Machine-learning estimates, not calculations

Crystal & Method & Remark & Result \\
\hline
K (110)/GaPO$_4$ (01$\bar{1}$2) (berlinite structure) & surrogate r2SCAN+rVV10 & this method failed a lab check: a work of adhesion's change between two substrates & reversible work per unit area to separate the interface into two free surfaces 1.6 J/m^2 \\
P21/c MoO2(10-1) on Pm-3m LuPd(111) & surrogate r2SCAN+rVV10 & - & work per unit area to separate the interface into two free surfaces 2.4 J/m^2 \\
tetragonal CuAl$_2$ (110)/zinc-blende AlSb (110) junction & surrogate r2SCAN+rVV10 & this method failed a lab check: work of separation & work per unit area to separate the interface into two free surfaces 1.2 J/m^2 \\
Fm-3m TiN(100) on Cmcm CrB(010) & surrogate r2SCAN+rVV10 & - & work per unit area to separate the interface into two free surfaces 5.6 J/m^2 \\
orthorhombic Fe$_3$Al$_2$Si$_4$ (010)/hexagonal ScB$_2$ (10$\bar{1}$1) junction & surrogate r2SCAN+rVV10 & - & work per unit area to separate the interface into two free surfaces 2.8 J/m^2 \\
Pm-3m RuAl(110) on Pm-3m YAg(110) & surrogate r2SCAN+rVV10 & - & work per unit area to separate the interface into two free surfaces 3.3 J/m^2 \\
R-3m Bi3Se4(0001) on Pm-3m PrMg(100) & surrogate r2SCAN+rVV10 & - & work per unit area to separate the interface into two free surfaces 2.7 J/m^2 \\
P63/mmc Ti2GaN(10-10) on I41/amd HfSiO4(100) & surrogate r2SCAN+rVV10 & this method failed a lab check: work of separation & work per unit area to separate the interface into two free surfaces 0.8 J/m^2 \\
trigonal PtSe$_2$ (0001)/monoclinic Ni$_5$Ge$_3$ (100) junction & surrogate r2SCAN+rVV10 & - & work per unit area to separate the interface into two free surfaces 1.4 J/m^2 \\
cubic NbC (100)/trigonal TiSe$_2$ (0001) junction & surrogate r2SCAN+rVV10 & - & work per unit area to separate the interface into two free surfaces 1 J/m^2 \\
cubic BaMoO$_3$ (100)/bcc K (100) junction & surrogate r2SCAN+rVV10 & - & work per unit area to separate the interface into two free surfaces 0.8 J/m^2 \\
α-CdP$_2$ (010)/monoclinic ZrS$_3$ (001) junction & surrogate r2SCAN+rVV10 & - & work per unit area to separate the interface into two free surfaces 0.3 J/m^2 \\
I4122 CdAs2(110) on P42/mnm MnF2(110) & surrogate r2SCAN+rVV10 & - & work per unit area to separate the interface into two free surfaces 0.5 J/m^2 \\
I4/mmm MoSi2(001) on F-43m GaP(110) & surrogate r2SCAN+rVV10 & this method failed a lab check: work of separation & work per unit area to separate the interface into two free surfaces 1.6 J/m^2 \\
Fm-3m GeTe(111) on I4/mmm Rb2HgO2(101) & surrogate r2SCAN+rVV10 & - & work per unit area to separate the interface into two free surfaces 0.8 J/m^2 \\
bcc Cs (111)/orthorhombic TiGe$_2$ (001) junction & surrogate r2SCAN+rVV10 & - & work per unit area to separate the interface into two free surfaces 0.9 J/m^2 \\